Output of a DFT surrogate for materials that may not exist (not simulated directly)

InGaP₂(001) covered by RuO₂
functional: ML-r²SCAN
specific interface energy γi: -2.03 J m⁻²

NbCr2 on α-Ga2O3(0001)
functional: ML-r²SCAN
specific interface energy γi: -1.66 J m⁻²

Co2Si on Si(111), with segregated B
functional: ML-r²SCAN
specific interface energy γi: 0.52 J m⁻²

RhGe on Ge(001)
functional: ML-r²SCAN
specific interface energy γi: 0.99 J m⁻²

AlAs(001) covered by Ag₃Sb
functional: ML-r²SCAN
specific interface energy γi: 0.72 J m⁻²

c-BN(110) covered by ZrCr₂
functional: ML-r²SCAN
specific interface energy γi: 2.87 J m⁻²

O-terminated diamond(001) covered by Gd
functional: ML-r²SCAN
specific interface energy γi: -6.80 J m⁻²

ZnO(101̄0) covered by FePt₃
functional: ML-r²SCAN
specific interface energy γi: 1.82 J m⁻²

GaSb(001) covered by PtSn₄
functional: ML-r²SCAN
specific interface energy γi: 0.49 J m⁻²

GaSb(001) covered by TiIr
functional: ML-r²SCAN
specific interface energy γi: 0.80 J m⁻²

6H-SiC(0001) covered by ErSi
functional: ML-r²SCAN
specific interface energy γi: 2.04 J m⁻²

Si(001) covered by YPb₃, with Sn segregation
functional: ML-r²SCAN
specific interface energy γi: 0.50 J m⁻²

Si(110) covered by AuGa, with Pt segregation
functional: ML-r²SCAN
specific interface energy γi: 0.25 J m⁻²

NiAl on Ge(110)
functional: ML-r²SCAN
specific interface energy γi: 1.20 J m⁻²

InP(001) covered by ScRu
functional: ML-r²SCAN
specific interface energy γi: -0.88 J m⁻²

AlGaN₂(101̄0) covered by LaS
functional: ML-r²SCAN
specific interface energy γi: 1.02 J m⁻²